tetragonal RaSi2S5(110) slab [I-42d] by ML-r2SCAN+D4 → ionization energy 5.92 eV